Formula	Symmetry	Case	Theory	Remark	Result
Pb/diamond(110)	-	-	ML-r2SCAN with HSE06 band edges	this method failed a lab check	Ec − EF at the interface 4.04 eV
Ag2MnGeTe4	Pmn21	Ga on Ge's site	ML-HSE06 hybrid DFT	further charges may be stable	(1-/0) defect level above the top of the valence band 0.05 eV
monoclinic EuMg7Ga8Fe8O32	#5	-	ML-HSE06 hybrid DFT	-	estimated electronic band gap 1.25 eV
La2Zr2O7	Fd-3m	Zn on La's site	ML-r2SCAN with HSE06 band edges	further charges may be stable	(0/1+) defect level above the top of the valence band 0.87 eV
amorphous Mo74Ca20Mg6 oxide	-	-	ML-r2SCAN+rVV10	a learned potential made the glass	mass density (ρ) 4.53 g/cm^3
orthorhombic Li5AlS4	#62	vacancy on the aluminum sublattice	ML-r2SCAN with HSE06 band edges	further charges may be stable	(0/1+) defect level above the top of the valence band 1.65 eV
orthorhombic Ba3Sn2Te16W15	#65	-	ML-r2SCAN+rVV10	-	shear modulus μ 24.8 GPa
rhombohedral PtReBi8F24	#160	(11-20) facet	ML-r2SCAN+rVV10	-	E_vac − E_VBM 5.04 eV
GaN with a Sc0.6Mg0.4O1.3 overlayer	-	-	ML-r2SCAN with hybrid band edges	a learned potential made the glass; this method failed a lab check	electron barrier height 1.60 eV
tetragonal Sr2BeSb2	#132	evaluated at temperature T = 300 K	ML-r2SCAN meta-GGA	-	isotopically pure lattice thermal conductivity 3.2 W/(m·K)
monolayer PdSe2 supported on Pt(100)	-	-	ML-r2SCAN+rVV10	-	work of adhesion W_adh for rigid separation 2.27 J/m^2
K2Pt(110) [Fm-3m] on an Al(111) [Fm-3m] substrate	-	-	ML-r2SCAN+rVV10	this method failed a lab check	interface separation energy 1.35 J/m^2
P63/mmc Co(0001) on I-42m Zr3GeO8(001), fit 2	-	-	ML-r2SCAN+rVV10	this method failed a lab check	interface separation energy 1.45 J/m^2
tetragonal Ir10Cu2Au18Be10Al5	#87	-	ML-r2SCAN meta-GGA	-	bulk modulus 190 GPa
a-Sb68Se32 (at.%)	-	-	ML-r2SCAN+rVV10	a learned potential made the glass	ΔEf -0.02 eV/atom
bilayer NiTe	-	-	ML-r2SCAN+rVV10	this method failed a lab check	separation work 0.607 J/m^2